# Machine-learning estimates for real and hypothetical materials (not first-principles results)

Crystal  Space group  System  Theory  Remark  Result
Cs2SmRhS4  Pmma  -  ML-r2SCAN  -  density 4.8 g/cc
C7H12SrO5P  P-1  -  ML-r2SCAN+SOC  -  spin splitting of the valence band 0.0 meV
CrO3  Pc  -  ML-r2SCAN+rVV10 and r2SCAN  -  magnitude of dh 11.5 pC/N
V3Ru11WO3  I4mm  -  ML-r2SCAN  -  electronic density of states at the Fermi level N(EF) 0.57 per eV per atom
Cu5Sc4Sr  P4/mmm  -  ML-r2SCAN  -  R at λ = 450 nm 36 %
Ga3IrLa4  P4/mmm  -  ML-r2SCAN  -  degree of spin polarization of the current -1 %
Ba3Ra2Sr5Cu5F30  P-31c  -  ML-r2SCAN+SOC  -  conduction-electron spin splitting 0 meV
aluminum nitride  P63mc  chromium-for-aluminum substitution, under the most favorable growth conditions for the defect  ML-r2SCAN with HSE06 band edges  further charges may be stable  formation energy (charge +1, Fermi level at VBM) -1.0 eV
Ta2EuS6  P-1  -  ML-r2SCAN+D4  -  volume magnetization μ0M 0.36 T
IrCaZn2O6  P21/c  at a temperature of 300 K  ML-r2SCAN  -  specific-heat-weighted anharmonic phonon linewidth in percent of frequency 4.0
WSrRaO5  Pnma  -  ML-r2SCAN  -  splitting of the top two valence bands 0.00 eV
La2PtC  Cmcm  -  ML-r2SCAN  -  resistivity–mean free path product (ρλ) 55 ×10⁻¹⁶ Ω m²
VCa3Cl8  R-3m  -  ML-r2SCAN+U  -  mean-field transition temperature TMF 1.4 K
Sc3LuO6  Ibca  -  ML-r2SCAN  -  highest infrared intensity among the vibrational modes 1587 km/mol
selenium trioxide  P6/mmm  -  ML-r2SCAN shifted to the HSE06 gap  -  coefficient of direct absorption for 589 nm light 0 per μm
AgFeAl6  I4/mmm  -  ML-r2SCAN  -  density 4.4 g/cc